ML estimates for materials that may not exist

When amorphous Te48Si28Al24 oxide is calculated with ML-r2SCAN+rVV10 (remark: a learned potential made the glass), the ΔE_f is -2.07 eV per atom.

When melt-quenched amorphous Zr47Cr17Al4B32 (at.%) is calculated with ML-r2SCAN (remark: a learned potential made the glass), the ΔE_f is -0.17 eV per atom.

When melt-quenched amorphous Fe60Hf20Ni8B12 (at.%) is calculated with ML-r2SCAN (remark: a learned potential made the glass), the ΔE_f is -0.03 eV per atom.

We ran ML-r2SCAN+rVV10 on amorphous Ni45Ga36Sn19 oxide (remark: a learned potential made the glass) and found that its ΔE_f is -1.79 eV per atom.

We ran ML-r2SCAN on melt-quenched amorphous Co64W26Fe10 (at.%) (remark: a learned potential made the glass) and found that its ΔE_f is 0.24 eV per atom.

When glassy ZrO2–Li2O (76.5 mol% ZrO2, 23.5 mol% Li2O) is calculated with ML-r2SCAN+rVV10 (remark: a learned potential made the glass), the ΔE_f is -3.34 eV per atom.

When glassy SnO2-In2O3-ZnO (molar ratio 59:20.5:20.5) is calculated with ML-r2SCAN+rVV10 (remark: a learned potential made the glass), the ΔE_f is -1.74 eV per atom.

When amorphous Zn60B40 oxide is calculated with ML-r2SCAN+rVV10 (remark: a learned potential made the glass), the ΔE_f is -2.03 eV per atom.